Task: estimate the ML-r²SCAN result for Bi1 Pd7 Sb1 (C2/m, no. 12).
Answer: density of states at the Fermi level 0.449 per eV per atom